# Neural-network predictions

Compound; Symmetry; Case; Theory; Remark; Result
Ag(111)/Ca-terminated CaTiO3(010); -; -; ML-r2SCAN+rVV10; this method failed a lab check; interfacial cleavage energy 0.73 J/m^2
hexagonal BaPdS; P63/mmc, no. 194; (10-10)-oriented surface, from the bulk band edges; ML-r²SCAN; -; ionization potential 3.11 eV
Cd(HPoO3)2·4H2O; C2/c; -; ML-HSE06; -; estimated Eg 4.65 eV
As6Sb4Se15; P-3; (0001) surface; ML-r2SCAN+rVV10; -; ionization potential 5.46 eV
tetragonal Mg2InGa4; I4/mmm, no. 139; -; ML-r²SCAN; -; plasma frequency 6.21 eV
orthorhombic Ba3Ga16Si2SnC; Cmmm, no. 65; -; ML-r²SCAN; -; modulus of rigidity (G) 35.2 GPa
monoclinic SbAs3Te6; P21/m, no. 11; neutral Te vacancy defect, in the tellurium-rich limit; ML-r2SCAN+rVV10; -; E_form 0.90 eV
Ta2AsTe2; R-3m; -; ML-r2SCAN+rVV10; -; plasma frequency 3.44 eV